Properties predicted by machine learning for real and hypothetical materials.

[ML-r2SCAN+rVV10] a-Al₀.₅₉Ba₀.₄₁O₁.₃ (remark: a learned potential made the glass): mass density = 4.20 g/cc
[ML-HSE06] tetragonal Tm₂Ag₃Se₃O₁₅ [I4/m], (3 1 0) surface, from the bulk band edges (remark: 4f levels left out): ionization energy = 8.02 eV
[ML-r2SCAN] tetragonal Sr₂Fe₄Sn₃In [P4̄m2]: plasma frequency = 2.09 eV
[ML-DD-RSH-CAM] triclinic Ba₄TiN₄ [P1̄], K incorporated on the Ba sublattice (remark: further charges may be stable): acceptor ionization energy (0/-1) = 0.50 eV